Estimates, from a fitted model

Columns: ML-estimated bulk modulus [gigapascals]; ML-estimated heat conductivity [W/(m K)]; ML-estimated volume per atom [Å³ per atom]; ML-estimated Debye temperature [kelvin]
Lu7CoSn6O24 | 194 2.46 12.19 450
CsV4Te10 | 25.4 1.55 29.5 140
Yb2S3O12 | 41.1 3.60 14.23 330
Cs2Bi8Te13 | 28.4 0.73 36.4 140
ordered Ba0.5Sr0.5GeN2 | 106 4.02 15.57 390
SiSeO4 | 44.8 4.31 12.69 440
Co4Bi2S9 (P-3c1) | 67 2.03 18.02 300
YSi6 | 93 12.5 19.25 500
La2C3N6 | 83 4.45 14.40 360
TmPdSb | 100 3.04 22.5 270
Al2GaSn | 61 56 20.9 270
Rh2N | 262 24.7 11.47 370
Al2(FeGe)3 (P-1) | 130 3.49 13.78 460
GeO0.1N1.9 | 154 26.3 11.41 640
HoGaO3 | 188 6.7 11.61 500
Y2Ir2Se7 (Fd-3m) | 88 2.52 21.8 240
CrSiSe3 | 42.2 1.96 22.0 260
MgLa4O7 | 129 2.65 14.58 410
CsInCl4 | 11.5 0.76 32.8 140
Si3Pd | 126 18.3 16.32 410
Ni2Mo3C0.89N0.11 | 320 11.9 12.12 500
Os0.71N0.29 | 392 31.4 11.85 390
Fe4GeC4 | 188 8.7 9.61 540
NaBH8N4 | 20.9 1.88 9.12 400